formula  symmetry  theory  mean electron effective mass [m_e]
SrTm2Ge2SeS5  C2, No. 5  ML-r2SCAN+rVV10  0.52
PrLuSe3  Cmcm, No. 63  ML-r2SCAN+rVV10  0.47
Ba2LaSbO6  R-3, No. 148  ML-DFT (r2SCAN)  0.57
CaMn2F6  C2/c, No. 15  ML-r2SCAN+U  0.57
Li2TlAlO4  Cc, No. 9  ML-DFT (r2SCAN)  0.47
CoSnF7  P-3m1, No. 164  ML-r2SCAN+U+rVV10  25.1
BaCaCdP2  Cmc21  ML-r2SCAN+rVV10  0.40
Sc2(CO2)3  R-3c  ML-r2SCAN, over all directions  2.52